the Ba<sub>0.5</sub>Pb<sub>0.5</sub>Hf<sub>0.25</sub>Sn<sub>0.75</sub>O<sub>3</sub>/Sr<sub>x</sub>Pb<sub>1−x</sub>ZrO<sub>3</sub> (x = 0.5) interface on a (001) PbZr<sub>0.75</sub>Sn<sub>0.25</sub>O<sub>3</sub> substrate was studied in an ML model of a dielectric-dependent hybrid+SOC (remark: this method failed a lab check), where its electron barrier from the first layer into the second equals 0.84 eV.
Within an ML model of a dielectric-dependent hybrid+SOC, the Ba<sub>x</sub>Pb<sub>1−x</sub>TiO<sub>3</sub> (x = 0.5)/YIn<sub>x</sub>Lu<sub>1−x</sub>O<sub>3</sub> (x = 0.75) interface on a (001) SrTiO<sub>3</sub> substrate (remark: this method failed a lab check) is found to have an electron barrier from the first layer into the second of 2.13 eV.
LaAl0.25Sc0.75O3/SrZr0.75Sn0.25O3 on Ba0.5Pb0.5TiO3(001) was studied in an ML model of a dielectric-dependent hybrid+SOC (remark: this method failed a lab check), where its electron barrier from the first layer into the second equals -0.53 eV.
the Ba<sub>0.5</sub>Sr<sub>0.5</sub>Sn<sub>0.5</sub>Ti<sub>0.5</sub>O<sub>3</sub>/barium titanate interface on a (001) BiScO<sub>3</sub> substrate was studied in an ML model of a dielectric-dependent hybrid+SOC (remark: this method failed a lab check), where its electron barrier from the first layer into the second equals -1.34 eV.
the Ca<sub>0.5</sub>Pb<sub>0.5</sub>Zr<sub>0.75</sub>Ti<sub>0.25</sub>O<sub>3</sub>/SrHf<sub>x</sub>Ti<sub>1−x</sub>O<sub>3</sub> (x = 0.5) interface on a (001) SrZr<sub>0.75</sub>Sn<sub>0.25</sub>O<sub>3</sub> substrate was studied in an ML model of a dielectric-dependent hybrid+SOC (remark: this method failed a lab check), where its electron barrier from the first layer into the second equals 0.10 eV.
the β-Al<sub>x</sub>In<sub>1−x</sub>GaO<sub>3</sub> (x = 0.5)/β-AlGaO<sub>3</sub> interface on a (010) β-Al<sub>0.25</sub>Ga<sub>1.75</sub>O<sub>3</sub> substrate was studied in an ML model of a dielectric-dependent hybrid+SOC (remark: this method failed a lab check), where its electron barrier from the first layer into the second equals 1.26 eV.
the Sr<sub>x</sub>Pb<sub>1−x</sub>TiO<sub>3</sub> (x = 0.5)/Sr<sub>x</sub>Pb<sub>1−x</sub>SnO<sub>3</sub> (x = 0.5) interface on a (001) PrScO<sub>3</sub> substrate was studied in an ML model of a dielectric-dependent hybrid+SOC (remark: this method failed a lab check), where its electron barrier from the first layer into the second equals 0.23 eV.
LaAl0.5Y0.5O3/BaZrO3 on CaSnO3(001) was studied in an ML model of a dielectric-dependent hybrid+SOC (remark: this method failed a lab check), where its electron barrier from the first layer into the second equals -1.99 eV.
Within an ML model of a dielectric-dependent hybrid+SOC, the β-AlGaO<sub>3</sub>/β-Al<sub>0.25</sub>In<sub>0.25</sub>Ga<sub>1.5</sub>O<sub>3</sub> interface on a (010) β-Al<sub>0.75</sub>In<sub>0.25</sub>GaO<sub>3</sub> substrate (remark: this method failed a lab check) is found to have an electron barrier from the first layer into the second of -1.10 eV.
Within an ML model of a dielectric-dependent hybrid+SOC, the β-Al<sub>0.25</sub>In<sub>0.25</sub>Ga<sub>1.5</sub>O<sub>3</sub>/β-Al<sub>1.25</sub>In<sub>0.5</sub>Ga<sub>0.25</sub>O<sub>3</sub> interface on a (001) β-Al<sub>0.25</sub>Ga<sub>1.75</sub>O<sub>3</sub> substrate (remark: this method failed a lab check) is found to have an electron barrier from the first layer into the second of 0.41 eV.
the calcium hafnate/BaTi<sub>x</sub>Ge<sub>1−x</sub>O<sub>3</sub> (x = 0.25) interface on a (001) CaZrO<sub>3</sub> substrate was studied in an ML model of a dielectric-dependent hybrid+SOC (remark: this method failed a lab check), where its electron barrier from the first layer into the second equals -3.10 eV.
Within an ML model of a dielectric-dependent hybrid+SOC, the KTa<sub>x</sub>Nb<sub>1−x</sub>O<sub>3</sub> (x = 0.25)/calcium titanate interface on a (001) SrTiO<sub>3</sub> substrate (remark: this method failed a lab check) is found to have an electron barrier from the first layer into the second of 0.84 eV.
the potassium niobate/strontium zirconate interface on a (001) NaNbO<sub>3</sub> substrate was studied in an ML model of a dielectric-dependent hybrid+SOC (remark: this method failed a lab check), where its electron barrier from the first layer into the second equals 2.62 eV.
SrGeO3/KTa0.5Sb0.5O3 on BiSc0.75In0.25O3(001) was studied in an ML model of a dielectric-dependent hybrid+SOC (remark: this method failed a lab check), where its electron barrier from the first layer into the second equals 2.16 eV.
the La<sub>0.5</sub>Y<sub>0.5</sub>Al<sub>0.5</sub>Sc<sub>0.5</sub>O<sub>3</sub>/Ba<sub>x</sub>Pb<sub>1−x</sub>ZrO<sub>3</sub> (x = 0.5) interface on a (001) SrSnO<sub>3</sub> substrate was studied in an ML model of a dielectric-dependent hybrid+SOC (remark: this method failed a lab check), where its electron barrier from the first layer into the second equals -1.69 eV.
Within an ML model of a dielectric-dependent hybrid+SOC, the lead hafnate/bismuth indate interface on a (001) Ca<sub>0.5</sub>Pb<sub>0.5</sub>Zr<sub>0.5</sub>Sn<sub>0.5</sub>O<sub>3</sub> substrate (remark: this method failed a lab check) is found to have an electron barrier from the first layer into the second of 0.15 eV.
the β-Al<sub>1.5</sub>In<sub>0.25</sub>Ga<sub>0.25</sub>O<sub>3</sub>/β-(Al<sub>x</sub>Ga<sub>1−x</sub>)<sub>2</sub>O<sub>3</sub> (x = 0.375) interface on a (010) β-Al<sub>0.5</sub>In<sub>0.5</sub>GaO<sub>3</sub> substrate was studied in an ML model of a dielectric-dependent hybrid+SOC (remark: this method failed a lab check), where its electron barrier from the first layer into the second equals -0.23 eV.
the K<sub>x</sub>Ag<sub>1−x</sub>NbO<sub>3</sub> (x = 0.5)/strontium zirconate interface on a (001) LaAl<sub>0.25</sub>Sc<sub>0.75</sub>O<sub>3</sub> substrate was studied in an ML model of a dielectric-dependent hybrid+SOC (remark: this method failed a lab check), where its electron barrier from the first layer into the second equals 2.41 eV.
the Ba<sub>x</sub>Ca<sub>1−x</sub>HfO<sub>3</sub> (x = 0.5)/lanthanum scandate interface on a (001) PrScO<sub>3</sub> substrate was studied in an ML model of a dielectric-dependent hybrid+SOC (remark: this method failed a lab check), where its electron barrier from the first layer into the second equals 0.71 eV.
Within an ML model of a dielectric-dependent hybrid+SOC, the barium stannate/strontium hafnate interface on a (001) SrZr<sub>0.25</sub>Sn<sub>0.75</sub>O<sub>3</sub> substrate (remark: this method failed a lab check) is found to have an electron barrier from the first layer into the second of 3.17 eV.
Within an ML model of a dielectric-dependent hybrid+SOC, KSbO3/K0.5Na0.5NbO3 on KTaO3(001) (remark: this method failed a lab check) is found to have an electron barrier from the first layer into the second of 1.96 eV.
the potassium niobate/Ba<sub>x</sub>Ca<sub>1−x</sub>ZrO<sub>3</sub> (x = 0.5) interface on a (001) PbSnO<sub>3</sub> substrate was studied in an ML model of a dielectric-dependent hybrid+SOC (remark: this method failed a lab check), where its electron barrier from the first layer into the second equals 2.19 eV.
SrSnO3/NaSbO3 on LaAl0.25Sc0.75O3(001) was studied in an ML model of a dielectric-dependent hybrid+SOC (remark: this method failed a lab check), where its electron barrier from the first layer into the second equals -1.56 eV.
Sr0.5Ca0.5TiO3/K0.5Ag0.5Ta0.25Nb0.75O3 on KTaO3(001) was studied in an ML model of a dielectric-dependent hybrid+SOC (remark: this method failed a lab check), where its electron barrier from the first layer into the second equals -0.59 eV.